compound	symmetry	method	volume [Å³/atom]
FrRbSn2Bi2	P3m1	ML-r2SCAN+rVV10	41.6